# Machine-learning estimates

[ML-r²SCAN] Ba7Zn8Sn7Pd2 (space group P4/nmm): predicted band gap with spin-orbit coupling = 0.00 eV
[ML-HSE06] lithium strontium germanate (Li2SrGeO4) (space group P3_121): predicted band gap with spin-orbit coupling = 5.82 eV